Estimates for ideal, clean interfaces

Fm-3m K2Te(111) on Fm-3m K2S(111)
functional: surrogate r2SCAN+rVV10
work of separation: 0.25 J m-2

P63/mmc Zn(0001) on I4/mmm Pt2Si(100)
functional: surrogate r2SCAN+rVV10
work of separation: 2.44 J m-2

I4/mmm Y2BiO2(103) on P42/mnm Ti2N(210)
functional: surrogate r2SCAN+rVV10
work of separation: 2.24 J m-2

cubic MgAu(111) grown on rhombohedral Ba2PCl(01-12)
functional: surrogate r2SCAN+rVV10
remark: this method failed a lab check: work of separation
work of separation: 1.03 J m-2

rhombohedral TlErS2(0001) grown on monoclinic hexaindium heptasulfide (101)
functional: surrogate r2SCAN+rVV10
work of separation: 0.3 J m-2

hexagonal vanadium diboride (10-11) grown on cubic aluminum antimonide (110)
functional: surrogate r2SCAN+rVV10
remark: this method failed a lab check: work of separation
work of separation: 1.31 J m-2

trigonal platinum ditelluride (0001) grown on tetragonal PaAs2(001)
functional: surrogate r2SCAN+rVV10
work of separation: 0.61 J m-2

R-3m PtTe(0001) on C2/m As2Te3(100)
functional: surrogate r2SCAN+rVV10
remark: this method failed a lab check: work of separation
work of separation: 0.28 J m-2